Values estimated by a neural network for known or invented materials

glassy (La₂O₃)₀.₆₄(Ta₂O₅)₀.₃₆ by ML-r2SCAN with HSE06's shift (remark: a learned potential made the glass; this method failed a lab check) → estimated Tauc gap 5.13 eV
amorphous Si71Zn29 oxynitride with 62% N by ML-r2SCAN with HSE06's shift (remark: a learned potential made the glass; this method failed a lab check) → estimated Tauc gap 4.04 eV
glassy Te₈₄S₁₆ (at.%) by ML-r2SCAN with HSE06's shift (remark: a learned potential made the glass; this method failed a lab check) → estimated Tauc gap 0.51 eV
glassy (MgO)₀.₇₉₅(Ta₂O₅)₀.₂₀₅ by ML-r2SCAN with HSE06's shift (remark: a learned potential made the glass; this method failed a lab check) → estimated Tauc gap 5.04 eV
glassy (La₂O₃)₀.₃₄₂(HfO₂)₀.₆₅₈ by ML-r2SCAN with HSE06's shift (remark: a learned potential made the glass; this method failed a lab check) → estimated Tauc gap 5.40 eV
glassy (TiO₂)₀.₈₇(Ta₂O₅)₀.₀₇₃(Bi₂O₃)₀.₀₅₆ by ML-r2SCAN with HSE06's shift (remark: a learned potential made the glass; this method failed a lab check) → estimated Tauc gap 3.92 eV
glassy Ge₇Sb₄₁Te₁₆Se₃₆ (at.%) by ML-r2SCAN with HSE06's shift (remark: a learned potential made the glass; this method failed a lab check) → estimated Tauc gap 0.83 eV
amorphous Ge25Se67S8 by ML-r2SCAN with HSE06's shift (remark: a learned potential made the glass; this method failed a lab check) → estimated Tauc gap 1.81 eV
glassy Ge₁₅Te₄₅Se₃₄S₆ (at.%) by ML-r2SCAN with HSE06's shift (remark: a learned potential made the glass; this method failed a lab check) → estimated Tauc gap 0.91 eV
glassy (TiO₂)₀.₅₂(HfO₂)₀.₄₈ by ML-r2SCAN with HSE06's shift (remark: a learned potential made the glass; this method failed a lab check) → estimated Tauc gap 4.17 eV
amorphous Ba74Zr26 oxide by ML-r2SCAN with HSE06's shift (remark: a learned potential made the glass; this method failed a lab check) → estimated Tauc gap 4.34 eV
amorphous Ga15Zr6Se79 by ML-r2SCAN with HSE06's shift (remark: a learned potential made the glass; this method failed a lab check) → estimated Tauc gap 1.36 eV